compound; space group; case; theory; remark; result
monoclinic CdMgO₃Zn; Cc; -; ML-r2SCAN+rVV10; -; κL (avg., isotopically pure, 300 K, r2SCAN-BTE) 11.5 W/m-K
KTaO₃/NaNbO₃ on a (001) SrTiO₃ substrate; -; -; an ML model of a dielectric-dependent hybrid with spin–orbit coupling; this method failed a lab check; conduction-band edge of the second layer above that of the first layer -0.28 eV
Ti3TaN4; P4/mmm; -; ML-r²SCAN; -; formation energy from the elements -1.72 eV/atom
orthorhombic O₇Ra₃Ti₂; Fmm2; neutral oxygen vacancy, oxygen chemical potential at its upper limit; ML-r²SCAN; -; defect formation energy 5.54 eV